# A fitted model's guesses for known or invented materials (not first-principles results)

[ML-HSE06] NaAgS2 (P2_1/c, monoclinic), Mg_Na (remark: further charges may be stable): transition level ε(+1/0) measured from the VBM = 1.58 eV
[ML-r2SCAN+rVV10] Im-3m Cs(100) on R-3m NiBr2(0001) (remark: this method failed a lab check): work of separation W_sep = 0.81 J m-2
[ML-r2SCAN+rVV10] platinum (111)/tungsten diselenide monolayer contact: Wad (unrelaxed) = 0.94 J m-2
[ML-r2SCAN+rVV10 with HSE06 band edges] Cu2Mn3Te4 (P-31c, trigonal), H_i, in the growth environment that most promotes this defect (remark: further charges may be stable): energy of defect formation with the Fermi level at the gap centre = 1.18 eV
[ML-r2SCAN+rVV10] Y6WBi2 (P-62m, hexagonal): plasma frequency = 1.34 eV
[ML-r2SCAN] melt-quenched amorphous Te0.5Ta0.34Al0.16O1.6N0.33 (remark: a learned potential made the glass): estimated Eg including tail states = 2.38 eV
[ML-r2SCAN] NaTaO3 (sodium tantalate) (Pc, monoclinic) (remark: without LO-TO splitting): top zone-centre optical mode = 944 cm-1
[ML-r2SCAN] W3Ir gate on a-Al2O3, with 2 interfacial O atoms per nm² (remark: a learned potential made the glass): W_sep (unrelaxed) = 2.34 J m-2
[ML-r2SCAN+rVV10 with HSE06 band edges] lithium fluoride (100)/CdZnTe2 (100) [zincblende (110)] heterojunction, lattice match 2: valence band lineup (LiF measured from CdZnTe2) = -4.44 eV
[ML-HSE06 + SOC] In0.3125Al0.375Ga0.3125N/In0.25Ga0.75N on AlN(0001) (remark: this method failed a lab check): conduction band lineup (In0.25Ga0.75N measured from In0.3125Al0.375Ga0.3125N) = -0.21 eV
[ML-r2SCAN] Ru (ruthenium) (P6_3/mmc, hexagonal), titanium dissolved at low concentration: ΔH_sol (elemental solute reference) = -1.09 eV
[ML-r2SCAN+rVV10 with HSE06 band edges] F-43m GaAs(110) on Fm-3m CsF(100): valence band lineup (GaAs measured from CsF) = 1.89 eV
[ML-r2SCAN] CuS on GaN(10-10): interfacial energy per unit area (γ_int) = 1.54 J m-2
[ML-HSE06] PbBi6O4(VO4)4 (P-1, triclinic): estimated band gap = 3.63 eV
[ML-HSE06+D3] Zn6Sb3As (P3m1): estimated band gap = 0.00 eV
[ML-r2SCAN+rVV10] ZrRu2O7 (P2_1/c, monoclinic): estimated band gap = 0.30 eV